Surrogate-model predictions

- InGaZnO4 [P2/m], Ca on Ga's site next to Se on O's site, an ordered alloy: surrogate HSE06 hybrid DFT (remark: shallow levels aren't counted) charge-state transition level (4+/3+) referenced to the VBM 0.14 eV
- α-quartz SiO2 [P3_221, No. 154], C(i)–Mg(Si) center: ML-estimated HSE06 hybrid DFT (remark: shallow levels aren't counted) charge-state transition level (-/2-) referenced to the VBM 6.21 eV
- cassiterite (SnO2), complex formed by interstitial vanadium and an O-site vacancy: ML-HSE06 hybrid DFT (remark: shallow levels aren't counted) charge-state transition level (5+/3+) referenced to the VBM 1.17 eV
- 4H-SiC, Zn(Si)–Mg(Si) center: surrogate HSE06 hybrid DFT (remark: shallow levels aren't counted) acceptor ionization energy (0/-) 0.54 eV
- alpha-Al2O3 [R-3c, No. 167], V(Al)–Mn(Al) center: estimated HSE06 hybrid DFT (remark: shallow levels aren't counted) acceptor ionization energy (0/-) 1.32 eV
- HfO2 [Pca2_1, No. 29], Ta(Hf)–Na(Hf) center: surrogate HSE06 hybrid DFT (remark: shallow levels aren't counted) charge-state transition level (2-/3-) referenced to the VBM 5.22 eV
- β-Ga2O3, Mn(i)–Ga(i) center: ML-estimated HSE06 hybrid DFT (remark: shallow levels aren't counted) charge-state transition level (4+/3+) referenced to the VBM 2.45 eV
- bixbyite In2O3, Sc(In)–Mg(In) center: ML-predicted HSE06 hybrid DFT (remark: shallow levels aren't counted) charge-state transition level (+/0) referenced to the VBM 0.63 eV
- AlN, Sn(Al)–Mn(Al) center: ML-predicted HSE06 hybrid DFT (remark: shallow levels aren't counted) charge-state transition level (3+/2+) referenced to the VBM 0.08 eV
- InP, V(In)–Ga(P) center: estimated HSE06 hybrid DFT (remark: shallow levels aren't counted) charge-state transition level (3+/2+) referenced to the VBM 0.07 eV
- m-ZrO2, Se(O)–Ba(Zr) center: ML-estimated HSE06 hybrid DFT (remark: shallow levels aren't counted) charge-state transition level (0/2-) referenced to the VBM 2.28 eV
- GaN, N(i)–Lu(Ga) center: estimated HSE06 hybrid DFT (remark: shallow levels aren't counted) acceptor ionization energy (0/-) 2.42 eV
- GaP, Cr(i)–Ti(Ga) center: ML-HSE06 hybrid DFT (remark: shallow levels aren't counted) acceptor ionization energy (0/-) 1.88 eV
- cubic Y2O3 [Ia-3], La on Y's site next to Mg on Y's site: ML-estimated HSE06 hybrid DFT (remark: shallow levels aren't counted) acceptor ionization energy (0/-) 0.99 eV
- ordered Hf0.5Zr0.5O2 [Pc, No. 7], Sr(Hf)–C(Zr) center, ordered alloy: surrogate HSE06 hybrid DFT (remark: shallow levels aren't counted) charge-state transition level (2-/4-) referenced to the VBM 4.74 eV
- beta-Si3N4, Fe(i)–Ge(Si) center: estimated HSE06 hybrid DFT (remark: shallow levels aren't counted) charge-state transition level (+/0) referenced to the VBM 2.98 eV